Surrogate-model predictions

1. Pd₃Sn (110)/SrNb₄O₆ (001) stack: ML-predicted r²SCAN+rVV10 work of separation 1.63 J m⁻²
2. Ni₃S₂ (101̄1)/HfRu (100) stack: ML-predicted r²SCAN+rVV10 work of separation 3.53 J m⁻²
3. Pt (100)/NiAl (110) stack: ML-predicted r²SCAN+rVV10 work of separation 4.66 J m⁻²
4. AuSn (0001)/Cu (100) stack: ML-predicted r²SCAN+rVV10 work of separation 2.56 J m⁻²
5. Fm-3m Au(100) on P4/mmm TaRu(110): ML-predicted r²SCAN+rVV10 work of separation 3.83 J m⁻²
6. V₃Sb (100)/Nb (100) stack: ML-predicted r²SCAN+rVV10 work of separation 4.05 J m⁻²
7. Fm-3m ZrB12(110) on Fd-3m Si(110): ML-predicted r²SCAN+rVV10 (remark: this method failed a lab check: work of separation) work of separation 3.86 J m⁻²
8. V₂B₃ (010)/TiO (201) stack: ML-predicted r²SCAN+rVV10 work of separation 3.91 J m⁻²
9. Mo₂N (100)/YGe (010) stack: ML-predicted r²SCAN+rVV10 work of separation 3.12 J m⁻²
10. Co₂MnSi (110)/rhombohedral BaTiO₃ (112̄0) stack: ML-predicted r²SCAN+rVV10 (remark: this method failed a lab check: work of separation) work of separation 1.36 J m⁻²
11. TiRe (100)/Ti₈C₅ (011̄2) stack: ML-predicted r²SCAN+rVV10 work of separation 6.41 J m⁻²
12. Fd-3m LuIr2(100) on I41md NbP(001): ML-predicted r²SCAN+rVV10 work of separation 4.32 J m⁻²
13. Ru₅Si₃ (100)/ScAl₃ (100) stack: ML-predicted r²SCAN+rVV10 work of separation 4.29 J m⁻²
14. MnPt (001)/Nb₄AlC₃ (0001) stack: ML-predicted r²SCAN+rVV10 work of separation 4.41 J m⁻²
15. Li₂O (110) (antifluorite structure) covered by Mg (0001): ML-predicted r²SCAN+rVV10 (remark: this method failed a lab check: a work of adhesion's change between two substrates) work of separation 0.77 J m⁻²
16. SnO (001)/Nb₂Se₉ (001) stack: ML-predicted r²SCAN+rVV10 work of separation 0.21 J m⁻²